Estimated by a model fitted to DFT

We ran surrogate r2SCAN+rVV10 on indium arsenide (110) (F4̄3m) deposited on lithium selenide (110) (Fm3̄m) and found that its work of separation is 0.99 J/m².
We ran surrogate r2SCAN+rVV10 on Ta₂GaC(0001) (P6₃/mmc) deposited on ScRh₃(110) (Pm3̄m) and found that its work of separation is 5.74 J/m².